Cu3GePd5Au12 (C2/m) by ML-DFT-LDA => enthalpy of formation -0.11 eV per atom
CsNaThCl6 (P-31c) by ML-r2SCAN+rVV10 => enthalpy of formation -2.45 eV per atom
GaIn3O6 (Pc) by ML-HSE06 hybrid DFT => enthalpy of formation -1.70 eV per atom
Mg24NiCd7O32 (P-42m) by ML-HSEsol => enthalpy of formation -2.41 eV per atom
RbTaSe3 (P6_3/mmc) by ML-r2SCAN+rVV10 => enthalpy of formation -1.12 eV per atom
Mo43PdWN23 (I4/m) by ML-r2SCAN meta-GGA => enthalpy of formation -0.36 eV per atom
Nb3TaGa2N2 (P3m1) by ML-r2SCAN meta-GGA => enthalpy of formation -0.80 eV per atom
Ba2ZrSiO6 (Fm-3m) by ML-r2SCAN meta-GGA => enthalpy of formation -3.28 eV per atom